Estimated by a model fitted to DFT

| Formula | Case | Method | Migration barrier [eV] |
|---|---|---|---|
| SiC | interstitial Ca atom in the +2 charge state, 4H | estimated r2SCAN | 2.22 |